# Surrogate-model predictions for known or invented materials (not first-principles results)

* CeHPo (P-6m2): ML-r²SCAN shifted to the HSE06 gap onset of direct absorption at 1 per μm 2.23 eV
* AgRu2Ga2 (P4/mbm): ML-r2SCAN meta-GGA hydrostatic bulk modulus 178 GPa
* double perovskite Sr2DyNbO6, Dy-site Sm, in the growth that favours it most: ML-r²SCAN with HSE06 band edges (remark: further charges may be stable) formation energy with Fermi level at valence band top (charge +2) -1.20 eV
* ZrBi2Pd3 (Cmcm): ML-r²SCAN+rVV10 permittivity at 633 nm (ε1) -2.6
* Sc2TeS (R-3m): ML-DFT-LDA states at Fermi level 0.399 per eV per atom
* CaAg2Nb2O7 (Imm2): ML-r²SCAN shifted to the HSE06 gap refractive index at long wavelengths 2.22
* MgAl2Cl8 (C2/c): ML-r²SCAN+rVV10 vibrational free energy (200 K) 16.3 meV/atom
* Cs2Tl2B10O17 (C2/c): ML-r²SCAN shifted to the HSE06 gap with spin–orbit coupling refractive index at 589 nm 1.68